## CaN2H6Cl2 (C2/m, No. 12)
ML-r2SCAN+rVV10 shifted to the HSE06 gap results
coefficient of direct absorption for 589 nm light: 0.0 per μm

## ScAc2Tl3S6 (C2/m, No. 12)
ML-r2SCAN shifted to the HSE06 gap + spin-orbit coupling results
coefficient of direct absorption for 589 nm light: 0.0 per μm

## caesium aluminate (Fd-3m, No. 227)
ML-r2SCAN shifted to the HSE06 gap results
coefficient of direct absorption for 589 nm light: 0.0 per μm

## TiUI6 (P2_1, No. 4)
ML-r2SCAN+U+rVV10 shifted to the HSE06 gap results
coefficient of direct absorption for 589 nm light: 3.3 per μm

## EuMg2PbCl8 (P2/m)
ML-r2SCAN shifted to the HSE06 gap + spin-orbit coupling results
coefficient of direct absorption for 589 nm light: 0.0 per μm

## yttrium polyphosphate (P-1, No. 2)
ML-r2SCAN shifted to the HSE06 gap results
coefficient of direct absorption for 589 nm light: 0.0 per μm

## Mo2Fe2MnFr3Cl19 (P6_3/mmc, No. 194)
ML-r2SCAN+U+rVV10 shifted to the HSE06 gap results
coefficient of direct absorption for 589 nm light: 0.3 per μm

## Mn2BaSe3 (Cmcm, No. 63)
ML-r2SCAN+rVV10 shifted to the HSE06 gap results
coefficient of direct absorption for 589 nm light: 0.0 per μm